Neural-network predictions for real and hypothetical materials.

[ML-HSE06] LiCaAl3N4 in I41/a, lithium on the nitrogen site (remark: further charges may be stable): transition level above valence band (+1/0) = 2.95 eV